Surrogate-model predictions

Q: What does estimated r²SCAN+rVV10 give for Fm-3m NbC(100) on P213 RuSi(100) (remark: this method failed a lab check: work of separation)?
A: The ideal work of separation (W_sep) is 2.43 J/m².